Surrogate-model predictions

formula & theory & remark & work of separation (WoS) [J m-2] \\
\hline
Hf (0001)/SrMg2As2 (0001) interface & estimated r2SCAN+rVV10 & this method failed a lab check: work of separation & 1.55 \\
Er (0001)/VRh3 (111) interface & estimated r2SCAN+rVV10 & - & 4.16 \\
P-6m2 TaN(10-10) on P6/mmm NbB2(11-20) & estimated r2SCAN+rVV10 & - & 2.25 \\
Pnma Ru2Si(100) on P21/m Ir4Si5(100) & estimated r2SCAN+rVV10 & - & 4.16 \\